Approximate values: calculated results with some random noise added.

Going by approximate DFT-HSE06, the pair binding energy (neutral pair from neutral constituents, positive if bound) for a Si-on-In substitution neighboring a S-on-As substitution in CuAu-type In<sub>0.5</sub>Ga<sub>0.5</sub>As (ordered alloy) should be about -0.66 eV.
Estimated pair binding energy (neutral pair from neutral constituents, positive if bound) for Be in an interstitial position neighboring an As-on-N substitution in hexagonal gallium(III) nitride (remark: the host may rearrange around As_N–Be_i(0)) (approximate DFT-HSE06): 0.61 eV.
System: Cu in an interstitial position neighboring an Al-on-Si substitution in α-quartz silicon dioxide (P3<sub>2</sub>21); functional: approximate DFT-HSE06; pair binding energy (neutral pair from neutral constituents, positive if bound): about 6.15 eV.
Modelling a Hf-on-Ga substitution neighboring a Be-on-Ga substitution in beta-gallia with approximate DFT-HSE06, one finds that the pair binding energy (neutral pair from neutral constituents, positive if bound) is about 3.3 eV.
As for a Ga-on-Al substitution neighboring a F-on-O substitution in alpha-aluminium oxide, the pair binding energy (neutral pair from neutral constituents, positive if bound) with approximate DFT-HSE06 comes out at 1.8 eV.
The approximate DFT-HSE06 data give the pair binding energy (neutral pair from neutral constituents, positive if bound) for a Cl-on-O substitution neighboring a Ca-on-Ga substitution in beta-gallia as 4.0 eV.
What does approximate DFT-HSE06 give for the pair binding energy (neutral pair from neutral constituents, positive if bound) of a Zr-on-Ga substitution neighboring an Al-on-Ga substitution in beta-gallia (C2/m)? -0.17 eV.
Approximate DFT-HSE06 puts the pair binding energy (neutral pair from neutral constituents, positive if bound) for a missing Si atom neighboring a B-on-Ge substitution in zinc-blende Si<sub>0.5</sub>Ge<sub>0.5</sub> (F-43m, ordered alloy) at 0.31 eV.
The pair binding energy (neutral pair from neutral constituents, positive if bound) that approximate DFT-HSE06 assigns to H in an interstitial position neighboring an Ag-on-Zn substitution in zinc-blende ZnS is 3.71 eV.
Within approximate DFT-HSE06, the pair binding energy (neutral pair from neutral constituents, positive if bound) for a N-on-O substitution neighboring a F-on-O substitution in monoclinic zirconium oxide comes to about 4.11 eV.
For N on Ge's site next to interstitial F in diamond-cubic Ge (Fd-3m), the pair binding energy (neutral pair from neutral constituents, positive if bound) at the approximate DFT-HSE06 level of theory is 1.53 eV.
At the approximate DFT-HSE06 level, the pair binding energy (neutral pair from neutral constituents, positive if bound) for a missing In atom neighboring a Be-on-In substitution in zinc-blende indium(III) phosphide (F-43m) (remark: Be_In–v_In(0) can rearrange into a lower defect; the host may rearrange around Be_In–v_In(0); Be_In–v_In can rearrange into a lower defect; v_In(0) can rearrange into a lower defect; the host may rearrange around v_In(0); v_In can rearrange into a lower defect) is 2.0 eV.
The entry for F in an interstitial position neighboring a Mg-on-Zn substitution in monoclinic IGZO (P2/m, ordered alloy) (remark: Mg_Zn–F_i can rearrange into a lower defect; F_i can rearrange into a lower defect) records the approximate DFT-HSE06 pair binding energy (neutral pair from neutral constituents, positive if bound) as about 0.65 eV.
Entry for a Si-on-Ga substitution neighboring a Ge-on-Ga substitution in wurtzite gallium(III) nitride (P6<sub>3</sub>mc): approximate DFT-HSE06 pair binding energy (neutral pair from neutral constituents, positive if bound) = -0.25 eV.
